These calculated values have been blurred a little, so none is exact.

We report the approximate DFT-r2SCAN segregation energy at the most favourable site for manganese in nickel at 750 K as about -0.1 eV.
If you need the E$_{CBM}$ - E(4+/6+) for Li on Zn's site next to N on O's site in InGaZnO4 (P2/m, an ordered alloy) (remark: the host may rearrange around Li_Zn–N_O(+6); Li_Zn–N_O(+6) may not be converged; Li_Zn–N_O(+4) has rearranged away from the named sites; Li_Zn–N_O(+4) may not be converged), approximate DFT-HSE06 gives about 2.63 eV.
The approximate DFT-HSE06 prediction for the binding energy E$_b$ for E$_F$ at midgap (isolated defects minus complex) of a complex of an Al substitutional on B and a Si substitutional on B (AlB–SiB) in h-boron nitride is about 0.47 eV.
For the valence band discontinuity ΔE$_v$ (positive if higher in BaNiO$_3$) for P63/mmc BaNiO3(11-20) on F-43m CdTe(110), the approximate r2SCAN+rVV10 with HSE06 band edges value is -1.69 eV.
Approximate HSE06 + SOC predicts the valence band discontinuity ΔE$_v$ (positive if higher in In$_{0.25}$Ga$_{0.75}$P) for the junction between InGaP (25% In) and Hg$_{0.125}$Zn$_{0.875}$S$_{0.6875}$Se$_{0.3125}$, (110) orientation, at the in-plane lattice constant of GaAs to be about 0.6 eV.
Checked the approximate DFT-HSE06 binding energy E$_b$ for Al$_{\mathrm{Si}}^{•}$ + Zr$_{\mathrm{Si}}^{×}$ → (Al$_{\mathrm{Si}}$–Zr$_{\mathrm{Si}}$)$^{•}$ (isolated defects minus complex) for a complex of an Al substitutional on Si and a Zr substitutional on Si (AlSi–ZrSi) in α-quartz silicon(IV) oxide (remark: the host may rearrange around Al_Si–Zr_Si(+1)) and got 0.38 eV.
Note that the approximate DFT-HSE06 ΔE$_{seg}$ (bulk Ge → interface) for P in place of Ge or Si at the interface of Ge on Si0.25Ge0.75(001) (1.59×10¹⁴ per cm²) (remark: the alloy is an ordered stand-in) is -0.01 eV.
For Al in place of Ge or Si at the interface of Si on Si0.75Ge0.25(001) (0.83×10¹⁴ per cm²) (remark: the alloy is an ordered stand-in), the ΔE$_{seg}$ (bulk Si → interface) expected from approximate DFT-r2SCAN is about -0.04 eV.
With exchange and correlation described by approximate DFT-HSE06, the binding energy E$_b$ for neutral pair from neutral constituents (isolated defects minus complex) for a complex of an Al substitutional on Zn and an Al substitutional on Zn (AlZn–AlZn) in zinc-blende ZnTe is about 0.14 eV.
The entry for C on O's site next to Ta on Hf's site in HfO2 (Pca21) records the approximate DFT-r2SCAN relative energy of the most stable configuration found at 4.07 Å separation (q = -1, closest pair set to zero) as 0.83 eV.
When Si on C's site next to vanadium (V, which isn't a vacancy) on Si's site in 4H-SiC (P63mc) is treated with approximate DFT-HSE06, the binding energy E$_b$ for neutral pair from neutral constituents (isolated defects minus complex) is 0.2 eV.
If you need the ΔE$_{seg}$ per defect for a Σ9(114) GB in W (model 2) with Cl replacing the W atom at the expanded site, approximate HSE06 (Ansatz, on a learned potential's structure, coarse mesh) gives about -2.49 eV.
[approximate r2SCAN+rVV10 with HSE06 band edges] The valence band discontinuity ΔE$_v$ (positive if higher in HfO$_2$) for Bi$_{12}$SiO$_{20}$(110) with a tetragonal HfO$_2$(100) overlayer is about -0.92 eV.
System: diffusion of interstitial Cl in ordered zinc-blende In$_{0.5}$Ga$_{0.5}$As (P$\bar{4}$m2, singly negative) (remark: The lowest form's or the saddle's largest moves, in the smaller cell and then in HSE06, add up to over 0.8 Å, so HSE06's value is less sure); functional: approximate DFT-r2SCAN; upper bound on the 3D migration barrier: 1.6 eV.
